Neural-network predictions for materials that may not exist (not calculations):

| Formula | Space group | Case | Theory | Remark | Result |
|---|---|---|---|---|---|
| ZnCa4O8 | R-3m | - | ML-r2SCAN+U shifted to the HSE06 gap | - | optical absorption edge at 1 μm⁻¹ (direct transitions only) 4.5 eV |
| Zn3In3CuIrAu | P-62m | - | ML-DFT-r2SCAN | - | minimum unscreened plasma energy over polarizations 5.0 eV |
| Rh5AsP2 | I4/mmm | - | ML-DFT-r2SCAN | - | net spin moment 0.00 Bohr magnetons per atom |
| cadmium diphosphide (CdP2) | P43212 | P vacancy defect (VP) | ML-DD-RSH-CAM | further charges may be stable | trap depth Ec − Et (0/-) 1.0 eV |
| Na2TlCsBr6 | R3 | - | ML-r2SCAN+rVV10 | - | effective hole mass parallel to the ab plane 9 mₑ |
| Sr3Sc4O12 | P3m1 | - | ML-DFT-r2SCAN | - | cohesion energy 5.9 eV per atom |
| antimony thiophosphate (SbPS4) | P-1 | Cl atom occupying a S lattice site (ClS) | ML-r2SCAN+rVV10 with HSE06 band edges | further charges may be stable | trap depth Ec − Et (+/0) 1.2 eV |
| Hf2NbIn | P4/mmm | - | ML-DFT-r2SCAN | - | bare intraband plasma frequency ħω_p 4.4 eV |
| KLi3Ti8O18 | C222 | - | ML-DFT-HSE06 | - | predicted Eg^dir (with SOC) 4.5 eV |
| ScMoN3 | C2/c | - | ML-DFT-HSE06 | - | predicted band gap including spin-orbit coupling 2.6 eV |
| Zn2B4Mo2Pd | P-3m1 | - | ML-DFT-r2SCAN | - | relative change in magnetic moment per unit volumetric strain, (dM/M)/(dV/V) 3.4 |
| TiSb2O6F2 | P-3 | - | ML-r2SCAN+rVV10 | - | electron DOS mass mde 1.9 mₑ |
| Ca8CuPb2 | C2/m | - | ML-DFT-r2SCAN | - | smallest principal plasma frequency 1.5 eV |
| Ir2WPd | P4/mmm | - | ML-DFT-r2SCAN | - | dielectric loss factor ε″ at 633 nm wavelength 35 |
| CaLa2Y2CuO8 | Cmce | - | ML-DFT-r2SCAN | - | vibrational free energy at 50 K 53 meV/atom |
| La2Sc2Ga2Pd2Pt | P4/nmm | - | ML-DFT-r2SCAN | - | maximum Drude plasma frequency 3.5 eV |
| Ag15Te4Au5S6 | P3 | - | ML-HSE06+D3 | - | net spin moment 0.00 Bohr magnetons per atom |
| silicon diarsenide (SiAs2) | C2/m | - | ML-r2SCAN+rVV10 | - | conduction-band effective mass along c 0.3 mₑ |
| C11Cs7F3N2O | P-1 | - | ML-r2SCAN+rVV10 | - | cohesion energy 5.3 eV per atom |
| AgZn5Sb | P4/mmm | - | ML-DFT-r2SCAN | - | width of the hyperbolic region 0.00 eV |
| V3RuN | Cmcm | - | ML-DFT-r2SCAN | - | total DOS at the Fermi energy 0.7 per eV per atom |
| Sc5Sb4Ag | P4/mmm | neutral Ag vacancy defect (VAg), Ag-rich | ML-DFT-r2SCAN | - | formation energy of the unrelaxed defect 0.6 eV |
| Gd5Sn3O | I4/mcm | - | ML-DFT-r2SCAN | - | net spin moment 2.32 Bohr magnetons per atom |
| Ag3RuBi | P63/mmc | - | ML-r2SCAN+rVV10 | - | smallest principal plasma frequency 3.5 eV |